Estimates, from a fitted model

Each compound, then its ML-estimated forbidden gap [eV]
Nd4TiS4O4 | 1.23
SrAl4Se7 | 3.46
MgAg2GeS4 | 2.73
MgZnTe2 | 2.70
CaHfGe2S7 | 2.44
CeBi2N2O8 (Imma) | 2.58
BaIn4As2O12 (C2/c) | 3.54
In2Cu0.25Fe0.75Se4 | 1.07
Cs2AgBiBr5.78I0.22 | 2.17
Li5Ho2Rh3Se4S6 | 1.24
Ba3Sn0.3Bi2.7Se8 (Pnma) | 0.86
Sr2Ni(BO3)2 | 4.15
InAs0.48P0.52 | 0.88
TiPb2O4 (P42/mbc) | 2.71
Y2Ta3N7 | 1.35
Ga4Ge3O6S6 | 3.66